# Output of a DFT surrogate for real and hypothetical materials (not calculations)

BaBr2(001) (Pnma)/Bi2Se3(0001) (R-3m) heterojunction / ML-r2SCAN+rVV10 with HSE06 band edges / valence-band edge of BaBr2 above that of Bi2Se3: -0.74 eV
SrCo2(PO4)2 (space group No. 147) / ML-r2SCAN+U and HSE06 / clamped-ion dielectric permittivity ε(∞): 2.56